# Predictions of a model fitted to DFT for known or invented materials (not calculations)

crystal, symmetry, system, functional, remark, result
PtTe/ML ZrNCl, -, -, ML-r2SCAN+rVV10 with HSE06 band edges, this method failed a lab check, electron barrier 0.3 eV
Rh2Se4Sr, Pmmn, -, ML-r2SCAN+rVV10, -, estimated band gap 0.8 eV
GdTe2Tl, R-3m, -, ML-r2SCAN+rVV10, -, energy of formation -1.2 eV/atom
B2Br8KRb, R-3, -, ML-r2SCAN+rVV10, -, bulk modulus 13 GPa
"non-crystalline gallium-arsenic-tellurium-selenium (28 at.% Ga, 20 at.% As, 13 at.% Te and 39 at.% Se)", -, -, an ML model of a learned potential, -, density 4.7 g/cm³
SrF2 (111) on Mg2GeO4 (111), -, -, ML-r2SCAN+rVV10 with HSE06 band edges, -, valence offset (film less substrate) -2.2 eV
Zr3VCr, Cmcm, -, ML-DFT (r2SCAN), -, bulk modulus 89 GPa
junction between In0.0625Ga0.9375As0.75P0.25 and In0.5625Al0.0625Ga0.375P (substrate: GaAs(001)), -, -, ML-HSE06 with spin–orbit coupling, this method failed a lab check, hole barrier from the first layer into the second 0.4 eV
two-layer Cu2As4S3Cl2 slab, -, -, ML-r2SCAN+rVV10, this method failed a lab check, work of separation 0.35 J/m²
N, Fd-3m, -, ML-DFT (r2SCAN), -, static permittivity 3.6
non-crystalline Sn-In-Si-W-O (cation ratio Sn:In:Si:W = 42:29:16:13), -, -, ML-r2SCAN+rVV10, a learned potential made the glass, Young's modulus 96 GPa
BiCuGe2La, I-4m2, -, ML-DFT (r2SCAN), -, plasma frequency 4.2 eV
non-crystalline Si-Ge-B-La-O (cation ratio Si:Ge:B:La = 55:28:9:8), -, -, ML-r2SCAN+rVV10, a learned potential made the glass, density 3.0 g/cm³
Al17Fe12(110) slab, I-43m, -, "ML-BEEF-vdW, on RPBE's structures", -, adsorption energy of H by BEEF-vdW -0.4 eV
F6LuNa3, R3, -, ML-DFT (r2SCAN), without LO-TO splitting, top optical phonon 465 cm-1
BeBiO5P, P3_1, Pb atom occupying a Bi lattice site, ML-DD-RSH-CAM, further charges may be stable, transition level above valence band (+1/0) 1.5 eV
Ge2MoS7, C2/m, -, ML-r2SCAN+rVV10, -, mean electron mass 1.1 m_e
Ta on amorphous HfSiO4, -, -, ML-DFT (r2SCAN), a learned potential made the glass, unrelaxed work of separation 2.5 J/m²
"BiOCl (001) on LiZnP (110), fit 2", -, -, ML-r2SCAN+rVV10 with HSE06 band edges, -, valence offset (film less substrate) -3.6 eV
Ba3S4ScTe(11-1) slab, P2_1, -, ML-DFT (r2SCAN), -, surface energy 0.4 J/m2
C6Hf6Sc2Y, P2_12_12_1, -, ML-r2SCAN+D4, -, energy of formation -0.8 eV/atom
junction between β-Ga2O3 and β-Al1.5Ga0.5O3 (substrate: β-Ga2O3(001)), -, -, an ML model of a dielectric-dependent hybrid with spin–orbit coupling, this method failed a lab check, hole barrier from the first layer into the second 0.3 eV
InNaP2S6(110) slab, Fdd2, from the bulk band edges, ML-hybrid DFT (HSE06), -, ionization energy 7.2 eV
monolayer TiS3 on Cu(111), -, -, ML-r2SCAN+rVV10, -, unrelaxed work of separation 1.3 J/m²
junction between Ba0.5Pb0.5SnO3 and LaLuO3 (substrate: SrTiO3(001)), -, -, an ML model of a dielectric-dependent hybrid with spin–orbit coupling, this method failed a lab check, hole barrier from the first layer into the second -0.4 eV
Ag3CuMn2Pt3S6, P4/mmm, -, ML-DFT (PBEsol), -, phonon-limited resistivity at 300 K 52 μΩ cm
"non-crystalline germanium-silicon-selenium-sulfur (10 at.% Ge, 18 at.% Si, 55 at.% Se and 17 at.% S)", -, -, ML-r2SCAN with HSE06's shift, a learned potential made the glass; this method failed a lab check, estimated Tauc gap 2.0 eV
I4K2Mn(102) slab, I4/mmm, -, ML-r2SCAN+rVV10, -, surface energy 0.2 J/m2
NNb3P3V(11-20) slab, R-3, -, ML-r2SCAN+rVV10, -, work function 4.5 eV
ThCrCu, Cmcm, (010) surface, ML-DFT (r2SCAN), -, work function 3.3 eV
AlN (11-20) on SrMoO4 (001), -, -, ML-r2SCAN+rVV10 with HSE06 band edges, -, valence offset (film less substrate) 1.8 eV
Amm2 BaTiO3(100) on P4/nmm PrOI(001), -, -, ML-r2SCAN+rVV10, this method failed a lab check, work of separation 0.4 J/m²